trigonal BaCuSi2BS7 in P31, Be(B) defect by ML-r2SCAN+rVV10 with HSE06 band edges (remark: further charges may be stable) -> (0/-) charge transition level above the VBM 0.64 eV
triclinic C14H13N5O5 in P-1, Cl(O) defect by ML-DFT-HSE06 (remark: further charges may be stable) -> (0/-) charge transition level above the VBM 1.95 eV
monoclinic Ca4Ta2O9 in P21/c, W(Ta) defect by ML-DD-RSH-CAM (remark: further charges may be stable) -> (0/-) charge transition level above the VBM 5.36 eV
trigonal hafnium disulphide in P-3m1, Al(Hf) defect by ML-DFT-HSE06 (remark: further charges may be stable) -> (0/-) charge transition level above the VBM 0.15 eV
orthorhombic copper cadmium germanium sulfide in Pmn21, Li(Cd) defect by ML-DD-RSH-CAM (remark: further charges may be stable) -> (0/-) charge transition level above the VBM 0.35 eV
orthorhombic Ba4SrMgMo2O12 in Fmmm, Sr(Ba) defect by ML-DD-RSH-CAM (remark: further charges may be stable) -> (0/-) charge transition level above the VBM 4.28 eV
orthorhombic Ag2Zr(SeO3)2F2 in Cmce, Rh(Zr) defect by ML-r2SCAN with HSE06 band edges (remark: further charges may be stable) -> (0/-) charge transition level above the VBM 1.18 eV
orthorhombic BaSr2O3 in Immm, K(Ba) defect by ML-DD-RSH-CAM (remark: further charges may be stable) -> (0/-) charge transition level above the VBM 1.37 eV
trigonal germanium oxide in P3121, Zn(Ge) defect by ML-DD-RSH-CAM (remark: further charges may be stable) -> (0/-) charge transition level above the VBM 3.87 eV
orthorhombic BaSrZnAs2 in Cmc21, Sn(As) defect by ML-DFT-HSE06 (remark: further charges may be stable) -> (0/-) charge transition level above the VBM 0.42 eV
SiO2 in I-42d, Al on Si's site by ML-DFT-HSE06 (remark: further charges may be stable) -> (0/-) charge transition level above the VBM 1.63 eV
rhombohedral manganese disulfide in R3m, S(Mn) defect by ML-DFT-HSE06 (remark: further charges may be stable) -> (0/-) charge transition level above the VBM 0.83 eV